{"compound": "InSe monolayer in contact with CoSi2(110)", "method": "ML-r²SCAN+rVV10 with HSE06 band edges", "remark": "this method failed a lab check", "Schottky barrier Φ_n [eV]": 0.51}
{"compound": "BiOCl monolayer in contact with RuO2(110)", "method": "ML-r²SCAN+rVV10 with HSE06 band edges", "remark": "this method failed a lab check", "Schottky barrier Φ_n [eV]": 0.52}
{"compound": "PtTe2 monolayer in contact with As(01-12)", "method": "ML-r²SCAN+rVV10 with HSE06 band edges", "remark": "this method failed a lab check", "Schottky barrier Φ_n [eV]": 0.56}
{"compound": "monolayer BiOBr on As(0001)", "method": "ML-r²SCAN+rVV10 with HSE06 band edges", "remark": "this method failed a lab check", "Schottky barrier Φ_n [eV]": -0.14}
{"compound": "Bi2Te3 monolayer in contact with NbN(100)", "method": "ML-r²SCAN+rVV10 with HSE06 band edges", "remark": "this method failed a lab check", "Schottky barrier Φ_n [eV]": -0.89}
{"compound": "Bi2Se3 monolayer in contact with Mg(10-10)", "method": "ML-r²SCAN+rVV10 with HSE06 band edges", "remark": "this method failed a lab check", "Schottky barrier Φ_n [eV]": -0.87}
{"compound": "WSi2N4 monolayer in contact with Os(10-10)", "method": "ML-r²SCAN+rVV10 with HSE06 band edges", "remark": "this method failed a lab check", "Schottky barrier Φ_n [eV]": 1.12}
{"compound": "Bi2Te3 monolayer in contact with Rh(100)", "method": "ML-r²SCAN+rVV10 with HSE06 band edges", "remark": "this method failed a lab check", "Schottky barrier Φ_n [eV]": -0.51}
{"compound": "monolayer HfSe2 on Bi(01-12)", "method": "ML-r²SCAN+rVV10 with HSE06 band edges", "remark": "this method failed a lab check", "Schottky barrier Φ_n [eV]": 0.22}
{"compound": "GeSe monolayer in contact with Ni(111)", "method": "ML-r²SCAN+rVV10 with HSE06 band edges", "remark": "this method failed a lab check", "Schottky barrier Φ_n [eV]": 0.88}
{"compound": "BiOCl monolayer in contact with ZrSiTe", "method": "ML-r²SCAN+rVV10 with HSE06 band edges", "remark": "this method failed a lab check", "Schottky barrier Φ_n [eV]": 0.21}
{"compound": "monolayer antimonene on Pb(100)", "method": "ML-r²SCAN+rVV10 with HSE06 band edges", "remark": "this method failed a lab check", "Schottky barrier Φ_n [eV]": 0.68}